Rough figures, taken from calculations and perturbed at random.

At the approximate r2SCAN+rVV10 with HSE06 band edges level, the valence band discontinuity ΔE_v (positive if higher in CdAs₂O₆) for YOF(0001) (R3̄m) covered by CdAs₂O₆(101̄1) (P3̄1m) is -1.83 eV.
Result for Sb substituting for Ge or Si at the interface of Ge grown on Si₀.₂₅Ge₀.₇₅(001) (1.59 × 10¹⁴ atoms per square centimeter) (remark: the alloy is an ordered stand-in), approximate DFT (r2SCAN) level, ΔE_seg (Si₀.₂₅Ge₀.₇₅ bulk → interface): about -0.02 eV.
Based on approximate hybrid DFT (HSE06), the ΔE_seg (Al₀.₂₅Ga₀.₇₅As bulk → interface) for the Al₀.₂₅Ga₀.₇₅As/GaAs(001) heterostructure with an interfacial As atom replaced by O (1.56 × 10¹⁴ atoms per square centimeter) is estimated at -0.08 eV.
Our approximate r2SCAN+rVV10 with HSE06 band edges estimate of the valence band discontinuity ΔE_v (positive if higher in ZrO₂) for InSb(110) (F4̄3m) covered by ZrO₂(100) (P4₂/nmc) is about -3.3 eV.
Checked the approximate hybrid DFT (HSE06) E(impurity at interface) − E(impurity in bulk Si) for Si₀.₇₅Ge₀.₂₅ on (001) Si with Be substitution for either Ge or Si at the interface (1.69 × 10¹⁴ atoms per square centimeter) (remark: the alloy is an ordered stand-in) and got -0.3 eV.
Note on Bi₂In₄S₉(100) (P2₁/m) covered by ZnAl₂Se₄(001) (I4̄): valence band discontinuity ΔE_v (positive if higher in ZnAl₂Se₄) with approximate r2SCAN+rVV10 with HSE06 band edges is about 0.6 eV.
This section concerns a Pt₃Si gate on HfO₂ (remark: a learned potential made the glass), whose ideal work of separation with unrelaxed surfaces in approximate DFT (r2SCAN) is 0.94 J/m².
Within the approximate DFT (r2SCAN) approximation, the pairing energy for Be_B⁻¹ + Mg_B⁺¹ → (Be_B–Mg_B)⁰ (energy cost of separating the pair) for the Mg_B-Be_B associate in h-boron nitride (remark: Be_B–Mg_B(0) has rearranged away from the named sites) takes the value 1.2 eV.
Result for Si₂N₂O(110) (Cmc2₁) covered by LaBO₃(101) (Pnma), approximate r2SCAN+rVV10 with HSE06 band edges level, conduction band discontinuity ΔE_c (positive if higher in LaBO₃): about -2.09 eV.
With exchange and correlation described by approximate hybrid DFT (HSE06), the ΔE_seg (AlN bulk → interface) for Sc in place of Al or Ga at the interface of AlN on GaN(0001) (2.85×10¹⁴ per cm²) is 0.09 eV.
Within approximate hybrid DFT (HSE06), the pairing energy for Fermi level at the conduction band minimum (energy cost of separating the pair) for the Ta_Hf-Sc_Hf associate in hafnium zirconate (HfZrO₄) (Pc, ordered arrangement of the alloy atoms) (remark: some electrons of Sc_Hf–Ta_Hf(-5) may be the host's own; some electrons of Ta_Hf(-4) may be the host's own) comes to -0.38 eV.
Method: approximate DFT (r2SCAN); property: three-dimensional diffusion barrier (upper limit); structure: interstitial Pd diffusion in rutile germanium(IV) oxide (doubly positive); value: about 1.53 eV.
What does approximate HSE06 + SOC give for the valence band discontinuity ΔE_v (positive if higher in In₀.₃₇₅Al₀.₂₅Ga₀.₃₇₅As) of the junction between In₀.₃₇₅Al₀.₂₅Ga₀.₃₇₅As and In₀.₇₅Ga₀.₂₅As₀.₂₅P₀.₇₅, (110) orientation, at the in-plane lattice constant of InP? -0.09 eV.
Within approximate DFT (r2SCAN), the energy difference, interfacial interstitial minus principal interface site for Cl as an interstitial at the interface of In0.5Al0.5As on In0.5Ga0.5As(001) (1.44×10¹⁴ per cm²) comes to 0.0 eV.
The short answer is that the approximate hybrid DFT (HSE06) pairing energy for neutral defects (energy cost of separating the pair) for the Si_Al-S_N associate in aluminium nitride (AlN) is 2.13 eV.
